Estimated by a model fitted to DFT

With ML-HSE06, we obtain for B at a Si site next to Sn replacing a Si atom in β-Si3N4 a stabilization energy of the pair in B_Si(0) + Sn_Si(0) → B_Si–Sn_Si(0) of 0.32 eV. With estimated HSE06, we obtain for Cl on the Si site next to S in place of one Si atom in silicon a binding energy (positive if they attract) (Cl_Si(+2) + S_Si(+1) → Cl_Si–S_Si(+3)) of 2.09 eV. Calculations on substitutional Zr on the B site and a single Co interstitial side by side in bulk hexagonal BN with surrogate HSE06 yield a binding energy (attraction positive) for Zr_B(-1) + Co_i(0) → Zr_B–Co_i(-1) of 1.86 eV. Calculations on a complex of magnesium incorporated on the carbon sublattice and vanadium incorporated on the carbon sublattice in 4H-SiC with estimated HSE06 yield an E_b (Mg_C^2+ + vanadium_C^+ → (Mg_C-vanadium_C)^3+, energy released on pairing) of 0.37 eV. Calculations on a complex of Hf at a site normally held by Ga and substitutional Nb on the Ga site at nearest-neighbour separation in wurtzite GaN in P63mc with ML-HSE06 yield a charge-neutral pair binding energy of 0.34 eV. With ML-predicted HSE06, we obtain for Ba on Al's site next to Zn on Al's site in theta-Al2O3 in C2/m a binding energy for E_F pinned at the conduction band's bottom of -0.37 eV. With surrogate HSE06, we obtain for S occupying one Si site directly beside the Na interstitial in zinc-blende SiGe (an ordered alloy) an equilibrium binding energy at mid-gap of 0.26 eV. With ML-predicted HSE06, we obtain for Lu substituting for Ga next to a V_P vacancy in zinc-blende GaP a binding energy with the Fermi level at the conduction band's bottom of 0.99 eV. Calculations on interstitial Be next to interstitial F in baddeleyite-type HfO2 with ML-estimated HSE06 yield a pair binding energy (Be_i(0) + F_i(-1) → Be_i–F_i(-1)) of 0.34 eV. With estimated HSE06, we obtain for a complex of Br on the O site and a Li interstitial in β-Ga2O3 a reaction energy gain for Br_O(+1) + Li_i(+1) → Br_O–Li_i(+2) of -0.32 eV. With ML-HSE06, we obtain for the 1NN complex of an interstitial Na atom with a vacancy on the O sublattice in α-quartz SiO2 a binding energy with pair and constituents neutral of 1.35 eV. Calculations on the Be_Ge-Nb_Ge pair in tetragonal GeO2 with ML-estimated HSE06 yield a pair binding energy (Be_Ge(-2) + Nb_Ge(+1) → Be_Ge–Nb_Ge(-1)) of 1.3 eV.